TiO$_{2}$(110) (P4$_{2}$/mnm) on an Y$_{2}$O$_{3}$(110) substrate by ML-r²SCAN+rVV10 with HSE06 band edges => band offset CBM(TiO$_{2}$) − CBM(Y$_{2}$O$_{3}$) -2.1 eV
P21/c LaTaO4(100) on R-3m LaCuO2(01-12) by ML-r²SCAN+rVV10 with HSE06 band edges => band offset CBM(LaTaO$_{4}$) − CBM(LaCuO$_{2}$) -0.5 eV
SiS$_{2}$(100) on a Nb$_{2}$O$_{5}$(100) substrate by ML-r²SCAN+rVV10 with HSE06 band edges => band offset CBM(SiS$_{2}$) − CBM(Nb$_{2}$O$_{5}$) 1.4 eV
I4/mmm Ba4As2O(110) on P42/nmc HfO2(001) by ML-r²SCAN+rVV10 with HSE06 band edges => band offset CBM(Ba$_{4}$As$_{2}$O) − CBM(HfO$_{2}$) 0.0 eV
ZnAl$_{2}$O$_{4}$(100) on a Sb$_{2}$Se$_{3}$(100) substrate by ML-r²SCAN+rVV10 with HSE06 band edges => band offset CBM(ZnAl$_{2}$O$_{4}$) − CBM(Sb$_{2}$Se$_{3}$) 1.9 eV
LiCl(100) on a cubic ZnS(110) substrate by ML-r²SCAN+rVV10 with HSE06 band edges => band offset CBM(LiCl) − CBM(ZnS) 2.7 eV
CdTe(111)B on a LaBr$_{3}$(10$\bar{1}$0) substrate by ML-r²SCAN+rVV10 with HSE06 band edges => band offset CBM(CdTe) − CBM(LaBr$_{3}$) -0.7 eV
KF(100) on a Ba$_{2}$SnO$_{4}$(001) substrate by ML-r²SCAN+rVV10 with HSE06 band edges => band offset CBM(KF) − CBM(Ba$_{2}$SnO$_{4}$) 0.5 eV
Li$_{2}$CeP$_{2}$(0001) on a Ge$_{2}$As$_{2}$Te$_{5}$(0001) substrate by ML-r²SCAN+rVV10 with HSE06 band edges => band offset CBM(Li$_{2}$CeP$_{2}$) − CBM(Ge$_{2}$As$_{2}$Te$_{5}$) 0.9 eV
LaCuO$_{2}$(01$\bar{1}$2) on a GaAs(110) substrate by ML-r²SCAN+rVV10 with HSE06 band edges => band offset CBM(LaCuO$_{2}$) − CBM(GaAs) 0.9 eV
Fm-3m Xe(111) on Pm-3m RbAu(110) by ML-r²SCAN+rVV10 with HSE06 band edges => band offset CBM(Xe) − CBM(RbAu) 1.7 eV
BiOI(001) on a BaS(100) substrate by ML-r²SCAN+rVV10 with HSE06 band edges => band offset CBM(BiOI) − CBM(BaS) -2.6 eV
K$_{2}$O(111) on a rhombohedral Ga$_{2}$O$_{3}$(0001) substrate by ML-r²SCAN+rVV10 with HSE06 band edges => band offset CBM(K$_{2}$O) − CBM(Ga$_{2}$O$_{3}$) 0.5 eV
monoclinic Al$_{2}$O$_{3}$(100) on a hexagonal CuAlO$_{2}$(10$\bar{1}$0) substrate by ML-r²SCAN+rVV10 with HSE06 band edges => band offset CBM(Al$_{2}$O$_{3}$) − CBM(CuAlO$_{2}$) 1.4 eV
BaMg$_{2}$As$_{2}$(0001) on a MoSe$_{2}$(0001) substrate, coincidence cell 2 by ML-r²SCAN+rVV10 with HSE06 band edges => band offset CBM(BaMg$_{2}$As$_{2}$) − CBM(MoSe$_{2}$) 1.1 eV
ZnGeAs$_{2}$(100) on a FeP$_{2}$(101) substrate by ML-r²SCAN+rVV10 with HSE06 band edges => band offset CBM(ZnGeAs$_{2}$) − CBM(FeP$_{2}$) -0.2 eV
Ba$_{3}$SiO$_{5}$(001) on a GeS(001) substrate by ML-r²SCAN+rVV10 with HSE06 band edges => band offset CBM(Ba$_{3}$SiO$_{5}$) − CBM(GeS) 2.6 eV
MgGeN$_{2}$(010) on an AlF$_{3}$(0001) substrate, coincidence cell 3 by ML-r²SCAN+rVV10 with HSE06 band edges => band offset CBM(MgGeN$_{2}$) − CBM(AlF$_{3}$) -1.8 eV
SrAgP(10$\bar{1}$0) on a LiOH(001) substrate by ML-r²SCAN+rVV10 with HSE06 band edges => band offset CBM(SrAgP) − CBM(LiOH) -0.6 eV
BaTiF$_{6}$(10$\bar{1}$0) on a Zn$_{2}$PN$_{3}$(100) substrate by ML-r²SCAN+rVV10 with HSE06 band edges => band offset CBM(BaTiF$_{6}$) − CBM(Zn$_{2}$PN$_{3}$) -2.3 eV
LaVO$_{4}$(010) on an AgAlO$_{2}$(11$\bar{2}$0) substrate by ML-r²SCAN+rVV10 with HSE06 band edges => band offset CBM(LaVO$_{4}$) − CBM(AgAlO$_{2}$) 0.3 eV
BeS(110) on a PbSe(110) substrate by ML-r²SCAN+rVV10 with HSE06 band edges => band offset CBM(BeS) − CBM(PbSe) 2.1 eV
Rb$_{2}$TeCl$_{6}$(100) on a GeSe(001) substrate by ML-r²SCAN+rVV10 with HSE06 band edges => band offset CBM(Rb$_{2}$TeCl$_{6}$) − CBM(GeSe) 0.4 eV
PbSe(110) on a Ba$_{2}$ZrS$_{4}$(001) substrate by ML-r²SCAN+rVV10 with HSE06 band edges => band offset CBM(PbSe) − CBM(Ba$_{2}$ZrS$_{4}$) 0.1 eV